Machine-learning estimates for materials that may not exist (not calculations)

[ML-r2SCAN] RbLi3Mg4BrCl3F8 (P-1): distance to the next conduction band = 1.43 eV
[ML-r2SCAN] CPdZr3 (Cmcm, #63): Young's modulus = 176 GPa
[ML-r2SCAN+rVV10 shifted to the HSE06 gap] AgK2InH6 (R3): refractive index at 589 nm (across c) = 1.93
[ML-r2SCAN] STa4Te (Pnma, #62): elastic constant (C11) = 184 GPa
[ML-r2SCAN+rVV10 shifted to the HSE06 gap] chlorobenzoic acid (P21, #4): onset of direct absorption at 10 per μm = 3.92 eV
[ML-r2SCAN] Hf3Ni4Ge2Si2 (Immm): elastic constant (C66) = 131.7 GPa
[ML-r2SCAN] AlCu8Hf2 (C2/m, #12): width of hyperbolic range = 0.000 eV
[ML-r2SCAN+rVV10 shifted to the HSE06 gap] Cs12O17P2S2Te4 (I41/amd, #141): refractive index at 589 nm (along c) = 1.82
[ML-r2SCAN+rVV10] nickel disilicide (110)/trigonal silica(10-10), lattice match 4: shortest distance across = 1.66 Å
[ML-r2SCAN with HSE06 band edges] CaF6Sn (R-3, #148), Sn-site Sb (remark: further charges may be stable): transition level below conduction band (+1/0) = 2.42 eV
[ML-r2SCAN] FeO16Te7V8 (P1, #1): size of the spin polarisation at Fermi level = 27.6 %
[ML-r2SCAN] Cu5Ge2Tc (P4/mmm, #123): resistivity times mean free path along best axis = 11.7 ×10⁻¹⁶ Ω m²